Machine-learned estimates follow: all values approximate what the named method would give, and none is a calculation or measurement. Some random noise has been added.

[ML-predicted r2SCAN] The bulk-to-interface transfer energy (dopant energy at the best interface site minus that in the semiconductor) for a single Fe interstitial at the interface of Si(111) with an overlayer of K (bcc) (remark: an idealized interface) is -0.99 eV.
ML-predicted r2SCAN puts the interface segregation energy for a single S interstitial at the junction of Pt2Si and SiGe(110) (remark: an idealized interface) at -1.7 eV.
The table lists the ML-predicted r2SCAN segregation energy per dopant atom for Ti3Rh5 (relaxed from COD 1523696) on Si(110) with the Li interstitial at the interface (remark: an idealized interface) as -1.0 eV.
Method: ML-predicted r2SCAN+rVV10; property: work of separation; structure: In(101) bonded to B-ended aluminium diboride-type MgB2(0001) with 1.2e15 F atoms per square centimetre in between (remark: this method has passed no lab check, and failed one on pairs that react); value: 1.1 J/m2.
Turning to Ca substituting for Al paired with a single Sb atom replacing Al at nearest-neighbour distance in θ-Al2O3, the ML-predicted HSE06 pair dissociation energy (energy needed to split the neutral pair into isolated neutral defects) amounts to 6.08 eV.
The ML-predicted r2SCAN result for the segregation energy per atom (most stable interface position minus a position inside the semiconductor) of a single Al interstitial at the interface between Ti3Rh5 and Si(111) (remark: an idealized interface) is -3.1 eV.
The ML-predicted r2SCAN energy of segregation (dopant at the optimal interface site minus dopant in the semiconductor) for the Ag interstitial at the Ni2Ge/Si(110) interface (remark: an idealized interface) is about -2.05 eV.
Modelling one Cl atom in an interstitial position trapped by a vacancy decorated with one B on adjacent substitutional sites in Si (remark: all defects neutral) with ML-predicted HSE06, one finds that the interstitial trapping energy is 4.2 eV.
Estimated total binding energy (energy released on assembling the neutral cluster from isolated neutral defects) for a cluster of one Te and two Sb substituted next to a vacancy in Si (ML-predicted HSE06): 6.28 eV.
